Machine-learning estimates for materials that may not exist (not simulated directly)

rhombohedral TiCu3Mg2 (#166) was studied in ML-r²SCAN, where its elastic modulus (E) equals 137 GPa.